Estimated by a model fitted to DFT

## Pmc21 InGaN2(010) [wurtzite (10-10)] on R-3 La4Ti3O12(0001)
estimated r2SCAN+rVV10 results
interface separation energy: 1.35 J m⁻²

## P63mc AlN(11-20) on R-3m MgB9N(0001)
estimated r2SCAN+rVV10 results
interface separation energy: 2.4 J m⁻²

## Bi₂Ir₂O₇(100)/Cu₂ZnGeS₄(001) junction
estimated r2SCAN+rVV10 results
remark: this method failed a lab check: work of separation
interface separation energy: 1.47 J m⁻²

## P63/m Nb3S4(10-10) on P-62m Pt2Ge(10-10)
estimated r2SCAN+rVV10 results
interface separation energy: 2.11 J m⁻²

## tetragonal ZrO$_2$(001) with a hexagonal YCuO$_2$(10$\bar{1}$0) overlayer
estimated r2SCAN+rVV10 results
interface separation energy: 1.83 J m⁻²

## orthorhombic YF$_3$(010) with an α-MoB(001) overlayer
estimated r2SCAN+rVV10 results
remark: this method failed a lab check: work of separation
interface separation energy: 0.41 J m⁻²

## AlB2-type YSi$_2$(10$\bar{1}$1) with a monoclinic Ta$_2$Te$_3$(20$\bar{1}$) overlayer
estimated r2SCAN+rVV10 results
interface separation energy: 0.53 J m⁻²

## orthorhombic Rh$_2$S$_3$(010) with a bcc V(110) overlayer
estimated r2SCAN+rVV10 results
remark: this method failed a lab check: work of separation
interface separation energy: 4.32 J m⁻²

## orthorhombic ZnSb(010) with a tetragonal NdOBr(001) overlayer
estimated r2SCAN+rVV10 results
interface separation energy: 0.2 J m⁻²

## tetragonal TiH$_2$(101) with a C15 ZrW$_2$(110) overlayer
estimated r2SCAN+rVV10 results
interface separation energy: 3.18 J m⁻²

## tetragonal ZnGa$_2$S$_4$(100) with an A15 Nb$_3$Au(100) overlayer
estimated r2SCAN+rVV10 results
remark: this method failed a lab check: work of separation
interface separation energy: 2.36 J m⁻²

## cubic CuCl(110) with an antifluorite Rh$_2$P(110) overlayer
estimated r2SCAN+rVV10 results
remark: this method failed a lab check: work of separation
interface separation energy: 1.37 J m⁻²